Machine-learning estimates, not calculations

PtSi(100) on a Cu2ZnSiTe4(103) substrate by estimated r2SCAN+rVV10 (remark: this method failed a lab check: work of separation) -> interface separation energy 1.2 J m⁻²
LaZn(110) on a MnIr(101) substrate by estimated r2SCAN+rVV10 -> interface separation energy 3 J m⁻²
YSb(100) on a SmRh(110) substrate by estimated r2SCAN+rVV10 -> interface separation energy 1.5 J m⁻²
VFeSb(110) on an InGaP2(112) [zincblende (110)] substrate by estimated r2SCAN+rVV10 -> interface separation energy 2.5 J m⁻²
Fm-3m Cu(100) on Pna21 MgSiN2(100) by estimated r2SCAN+rVV10 (remark: this method failed a lab check: work of separation) -> interface separation energy 1.9 J m⁻²
InTaO4(110) on a cubic CdS(110) substrate by estimated r2SCAN+rVV10 -> interface separation energy 0.5 J m⁻²
V3B2(201) on a PbS(110) substrate by estimated r2SCAN+rVV10 (remark: this method failed a lab check: work of separation) -> interface separation energy 2.5 J m⁻²
Cd(10-11) on an AlB2(0001) substrate by estimated r2SCAN+rVV10 -> interface separation energy 1.5 J m⁻²